Learned estimates of DFT results for known or invented materials (not simulated directly):

| Crystal | Space group | Case | Functional | Remark | Result |
|---|---|---|---|---|---|
| InAsS3 | P6_1 | - | ML-DFT-r2SCAN | - | static permittivity 12.0 |
| La2Ni3 | Cmce | (110) surface | ML-DFT-r2SCAN | - | work function 2.50 eV |
| I4/mcm CuAl2(101) on Fd-3m Si(100), fit 2 | - | - | ML-r²SCAN+rVV10 | this method failed a lab check | work of separation 2.13 J/m² |
| CoMn2O6 | C2/m | - | ML-r²SCAN+U | - | hole mass 3.17 m_e |
| InPO2S2 | P4bm | - | ML-r²SCAN+rVV10 | - | estimated band gap 2.47 eV |
| ScTi4AsO12 | Cmm2 | - | ML-DFT-HSE06 | - | energy of formation -2.83 eV/atom |
| In2SiSe | I-42d | - | ML-GW (G0W0@r²SCAN) | - | estimated band gap 1.10 eV |
| barium palladium arsenide (BaPdAs2) | Cmcm | - | ML-DFT-r2SCAN | - | plasma frequency 3.95 eV |
| I in Cu at 850 K | - | - | ML-DFT-r2SCAN | - | free energy of segregation to grain boundaries -1.26 eV |
| PaBeV3GeO10 | Pmma | - | ML-r²SCAN+U | without LO-TO splitting | top optical phonon 866 cm-1 |
| palladium gold germanide (Pd2AuGe4) | R-3m | (01-15) slab | ML-DFT-r2SCAN | - | surface energy 0.74 J/m2 |
| Zn2CuSi2Ag3S8 | I4_1/a | - | ML-TASK | - | estimated band gap 2.56 eV |